Rough figures, taken from calculations and perturbed at random.

Note on a carbon–molybdenum defect pair (C<sub>O</sub>–Mo<sub>In</sub>) in bixbyite indium oxide (remark: the host may rearrange around C_O–Mo_In(+8); C_O–Mo_In(+8) may not be converged; a level of C_O–Mo_In may be missing): metastable E<sub>c</sub> − ε(8+/7+) with approximate HSE06 is about 1.8 eV.
In the case of a lanthanum–sulfur defect pair (La<sub>Hf</sub>–S<sub>O</sub>) in m-hafnium oxide (remark: La_Hf–S_O(+5) may not be converged; the host may rearrange around La_Hf–S_O(+5); a level of La_Hf–S_O may be missing), the metastable E<sub>c</sub> − ε(5+/4+) from approximate HSE06 is 4.19 eV.
The short answer is that the approximate r²SCAN migration barrier for 3D percolation for interstitial vanadium diffusion in indium phosphide (InP) (F-43m, zinc-blende, +3 charge state, unpaired electrons: 2) (remark: The program warned of excitonic_instability at the lowest form or on the highest hop, so an electronic state may not be the lowest) is about 1.77 eV.
Here the conduction band offset (ZrSSe relative to MoSeS) for a vertical ZrSSe/MoSeS heterostructure of monolayers is given by approximate r2SCAN+rVV10 with HSE06 band edges as -0.6 eV.
The short answer is that the approximate HSE06 with spin–orbit coupling valence band offset (In<sub>0.75</sub>Al<sub>0.25</sub>As relative to InAs<sub>0.375</sub>P<sub>0.625</sub>) for the junction between In<sub>x</sub>Al<sub>1−x</sub>As (x = 0.75) and InAs<sub>1−x</sub>P<sub>x</sub> (x = 0.625), coherently strained to (001)-oriented InAs<sub>0.375</sub>P<sub>0.625</sub> is 0.1 eV.
Method: approximate r²SCAN; property: interface segregation energy with respect to a bulk-like site in GaAs; structure: Sb in place of As at the interface of Al0.5Ga0.5As on GaAs(001) (0.78×10¹⁴ per cm²); value: about -0.04 eV.
With the approximate PBE0 functional, the ε(+/0) − E<sub>v</sub> for a scandium atom occupying a hafnium lattice site (Sc<sub>Hf</sub>) in monoclinic hafnium oxide (P2<sub>1</sub>/c) (remark: the host may rearrange around Sc_Hf(+1)) works out to 0.69 eV.
The approximate r²SCAN diffusion barrier in the (1 0 0) plane (upper limit) for vacancy-assisted diffusion of substitutional lanthanum on aluminum sites in alumina (Al<sub>2</sub>O<sub>3</sub>) (C2/m, θ-phase, -3 charge state) (remark: The r2SCAN search in the smaller supercell gave a path whose top lies 0.3 eV above this path's highest saddle in that same cell) is about 3.3 eV.
The approximate r2SCAN+rVV10 with HSE06 band edges result for the Schottky barrier height for electrons of a Cmcm Hf<sub>3</sub>AlN(010)/R-3 ZnPdF<sub>6</sub>(0001) stack (remark: this method failed a lab check: a barrier's change between two metals on one substrate) is about 0.5 eV.
System: F on O's site next to Mg on Hf's site in monoclinic HfO2 (P21/c); functional: approximate r²SCAN; E<sub>rel</sub> (lowest found at r = 4.87 Å, q = -1, zero at the nearest pair): about 0.73 eV.
The approximate dielectric-dependent hybrid with spin–orbit coupling value of the valence band offset (β-AlIn<sub>0.25</sub>Ga<sub>0.75</sub>O<sub>3</sub> relative to β-Ga<sub>2</sub>O<sub>3</sub>) for the junction between β-AlIn<sub>x</sub>Ga<sub>1−x</sub>O<sub>3</sub> (x = 0.25) and β-Ga<sub>2</sub>O<sub>3</sub>, coherently strained to (010)-oriented β-Al<sub>0.75</sub>Ga<sub>1.25</sub>O<sub>3</sub> (remark: this method failed a lab check: barrier for holes) is 0.02 eV.
Modelling an aluminum–fluorine defect pair (Al<sub>Zr</sub>–F<sub>O</sub>) in ordered Hf<sub>0.5</sub>Zr<sub>0.5</sub>O<sub>2</sub> (Pc, an ordered alloy) with approximate PBE0, one finds that the ε(0/-) − E<sub>v</sub> is 5.7 eV.
